These calculated values have been blurred a little, so none is exact.

Turning to a defect pair of a N vacancy and H in an interstitial position in wurtzite GaN (P6$_{3}$mc), the approximate hybrid DFT (HSE06) E$_{b}$ (energy cost of separating the pair) for neutral pair from neutral constituents amounts to about 3.04 eV.
For reference, the approximate hybrid DFT (HSE06) E$_{b}$ (energy cost of separating the pair) for neutral pair from neutral constituents for a defect pair of F on the O site and Na on the Sr site in antiferrodistortive SrTiO$_{3}$ (remark: sensitive to the host's soft mode; the perfect host can distort, which the reference lacks) is 3.22 eV.
When B on Si's site next to Ge on Si's site in diamond cubic Si (Fd-3m) is treated with approximate hybrid DFT (HSE06), the E$_{b}$ (energy cost of separating the pair) for neutral pair from neutral constituents is about 0.19 eV.
Density functional theory with approximate hybrid DFT (HSE06) puts the E$_{b}$ (energy cost of separating the pair) for neutral pair from neutral constituents for a defect pair of As on the N site and S on the N site in hexagonal GaN at about 0.0 eV.
For the E$_{b}$ (energy cost of separating the pair) for neutral pair from neutral constituents of Na on Sn's site next to Y on Sn's site in alpha-SnO (P4/nmm), approximate hybrid DFT (HSE06) yields 0.6 eV.
The E$_{b}$ (energy cost of separating the pair) for neutral pair from neutral constituents that approximate hybrid DFT (HSE06) assigns to a defect pair of H in an interstitial position and H in an interstitial position in zincblende InP is 2.00 eV.
Using approximate hybrid DFT (HSE06), we find that the E$_{b}$ (energy cost of separating the pair) for neutral pair from neutral constituents for a defect pair of Cd on the In site and Si on the In site in zincblende InP is about 1.6 eV.
The table lists the approximate hybrid DFT (HSE06) E$_{b}$ (energy cost of separating the pair) for neutral pair from neutral constituents for Si on Ga's site next to Si on Ga's site in InGaZnO4 (P2/m, an ordered alloy) as about -0.06 eV.
Question: For a defect pair of Ta on the Hf site and an O vacancy in ordered Hf$_{0.5}$Zr$_{0.5}$O$_{2}$ (Pc, an ordered alloy), what is the E$_{b}$ (energy cost of separating the pair) for neutral pair from neutral constituents in approximate hybrid DFT (HSE06)? Answer: 0.1 eV.
The E$_{b}$ (energy cost of separating the pair) for neutral pair from neutral constituents for a defect pair of Al on the Si site and P on the Si site in sinoite (Si$_{2}$N$_{2}$O), according to approximate hybrid DFT (HSE06), is 5.99 eV.
The approximate hybrid DFT (HSE06) number for the E$_{b}$ (energy cost of separating the pair) for neutral pair from neutral constituents of C on Si's site next to Sc on Si's site in 4H-SiC (P63mc) is about 1.09 eV.
The entry for a defect pair of As on the Si site and As on the Si site in low quartz (SiO$_{2}$) (remark: the host may rearrange around As_Si–As_Si(0)) records the approximate hybrid DFT (HSE06) E$_{b}$ (energy cost of separating the pair) for neutral pair from neutral constituents as about 2.00 eV.
Density functional theory with approximate hybrid DFT (HSE06) puts the E$_{b}$ (energy cost of separating the pair) for neutral pair from neutral constituents for a defect pair of N on the Te site and a Te vacancy in zincblende ZnTe (remark: N_Te–v_Te can rearrange into a lower defect; v_Te can rearrange into a lower defect) at 1.03 eV.
Estimated E$_{b}$ (energy cost of separating the pair) for neutral pair from neutral constituents for S on O's site next to a vacancy of Hf in monoclinic HfO2 (P21/c) (remark: S_O–v_Hf(0) can rearrange into a lower defect; S_O–v_Hf can rearrange into a lower defect; the host may rearrange around v_Hf(0)) (approximate hybrid DFT (HSE06)): about 7.24 eV.
